Machine-learning estimates, not calculations

ML-predicted HSE06 gives a complex of P at a Si site and interstitial K in α-quartz SiO2 a fixed-charge binding energy (q = +2) of -1.16 eV.
estimated HSE06 predicts that the Cd_Ga-Hf_Ga complex in alpha-GaN (remark: shallow levels aren't counted) has a transition level above valence band (+1/0) of 0.07 eV.
ML-estimated HSE06 predicts that Cl substituting for C immediately neighbouring substitutional Bi on the C site in 3C-SiC (remark: shallow levels aren't counted) has a position of the +2/+1 level above the VBM of 1.69 eV.
surrogate HSE06 gives Ba replacing a Hf atom next to C replacing a Hf atom in monoclinic HfO2 a binding energy (positive if they attract) (Ba_Hf(0) + C_Hf(0) → Ba_Hf–C_Hf(0)) of 2.4 eV.
estimated HSE06 predicts that a vacant C site immediately neighbouring the Li_i defect in diamond has a charge-neutral pair binding energy of 7.14 eV.
surrogate HSE06 predicts that a nearest-neighbor pair of interstitial Cu and a V_O vacancy in α-Al2O3 (remark: shallow levels aren't counted) has a transition level above valence band (+3/+2) of 2.77 eV.
ML-HSE06 predicts that germanium at an yttrium site next to a nitrogen interstitial in bixbyite Y2O3 has a pair binding energy (Ge_Y(+1) + N_i(+1) → Ge_Y–N_i(+2)) of 0.97 eV.
ML-estimated r2SCAN gives the Sb_Zr-V_Zr pair with charge -3 in ZrO2 (monoclinic) a migration barrier of 2.77 eV.
ML-HSE06 gives Be on Ge's site next to a vacancy of Ge in tetragonal GeO2 a binding energy of the neutral pair of 1.67 eV.
ML-predicted HSE06 predicts that a complex of vanadium in an interstitial position and As at a substitutional site in diamond cubic Si (Fd-3m) has a complex binding energy for As<sub>Si</sub><sup>•</sup> + vanadium<sub>i</sub><sup>×</sup> + e⁻ ⇌ (As<sub>Si</sub>-vanadium<sub>i</sub>)<sup>×</sup> (positive means attraction) of 0.49 eV.